ML-r2SCAN predicts that KCu₇In₈S₁₆ (I4̄, No. 82) has a m_h* of 1.6 m₀. ML-r²SCAN+U predicts that Ga2CrNiO6 (C2/c) has a m_h* of 4 m₀. ML-r2SCAN predicts that Cu₂MgSnSe₃S (Cm, No. 8) has a m_h* of 0.9 m₀. ML-r²SCAN+U predicts that Mn₂O(SO₄) (I4₁/amd, No. 141) has a m_h* of 4 m₀. ML-r²SCAN+rVV10 gives N₁₈H₂₆ (P6₃/mmc, No. 194) a m_h* of 7 m₀. ML-r²SCAN+rVV10 gives LiAgSc₂S₄ (Imma, No. 74) a m_h* of 0.6 m₀. ML-r²SCAN+rVV10 predicts that KTlSn₄Cl₁₀ (I4/mcm, No. 140) has a m_h* of 2.3 m₀. ML-r²SCAN+rVV10 predicts that (NH₄)₂ThV₄O₁₃ (P1̄, No. 2) has a m_h* of 10 m₀. ML-r2SCAN gives Zr2TiPt4Bi4 (P1) a m_h* of 0.7 m₀. ML-r2SCAN predicts that Ba₃RuO₅ (P3̄, No. 147) has a m_h* of 10 m₀. ML-r2SCAN gives KCaH₃ (Pnma, No. 62) a m_h* of 5 m₀. ML-r²SCAN+rVV10 gives BeGaSiP₃ (P2₁/c, No. 14) a m_h* of 0.5 m₀. ML-r²SCAN+rVV10 predicts that Ta₃BiTe₂Br₇Cl (P1, No. 1) has a m_h* of 5 m₀. ML-r²SCAN+rVV10 predicts that Hf₂AuO₅ (P1̄, No. 2) has a m_h* of 2.1 m₀. ML-r²SCAN+U predicts that RePO₄Cl (C2/m, No. 12) has a m_h* of 4 m₀. ML-r²SCAN+rVV10 gives Y₃Ag₃HfSe₈ (P2₁, No. 4) a m_h* of 0.6 m₀. ML-HSE06 with spin-orbit coupling where it matters, averaged at 300 K, over all directions predicts that SrZn₁₅S₁₆ (P3m1, No. 156) has an average effective mass of holes with the HSE06 hybrid functional of 1.2 m₀. ML-r²SCAN+rVV10 gives SrGe(BO₃)₂ (R3̄, No. 148) a m_h* of 4 m₀. ML-r²SCAN+rVV10 gives LiH₂At (Cmcm, No. 63) a m_h* of 1.6 m₀. ML-r²SCAN+rVV10 predicts that K₉SmBr₆O₁₅ (P2₁/c, No. 14) has a m_h* of 10 m₀. ML-r2SCAN predicts that RbSmSb₄O₁₂ (C2/c, No. 15) has a m_h* of 8 m₀. ML-r²SCAN+rVV10 predicts that Cs₂KYP₂ (Ibam, No. 72) has a m_h* of 1.0 m₀. ML-r²SCAN+rVV10, averaged at 300 K gives B₂SO₆ (C2/m, No. 12) an avg. m_h* of 4 m₀. ML-r2SCAN predicts that Mg3Al2Ge3O12 (P3) has a m_h* of 8 m₀. ML-r2SCAN gives CoSbTe (Pbca, No. 61) a m_h* of 0.5 m₀. ML-r²SCAN+U predicts that Na₆Co₂V₄O₁₅ (P2/c, No. 13) has a m_h* of 11 m₀. ML-r²SCAN+U predicts that MnInF₅ (C2/c, No. 15) has a m_h* of 7 m₀. ML-r²SCAN+rVV10 gives K₂VSbSe₂S₃ (P2₁/m, No. 11) a m_h* of 2.6 m₀. ML-r2SCAN predicts that BaSc2(SeO3)4 (P-1) has a m_h* of 5 m₀. ML-r2SCAN gives Ba3NdRu2O9 (P63/mmc) a m_h* of 7 m₀. ML-r²SCAN+rVV10 predicts that Cs₂SiSe₂S (P4/mnc, No. 128) has a m_h* of 2.5 m₀. ML-r²SCAN+D4, without spin-orbit coupling, averaged at 300 K, over all directions predicts that Ge₂OS (Cmce, No. 64) has an avg. m_h* of 0.7 m₀.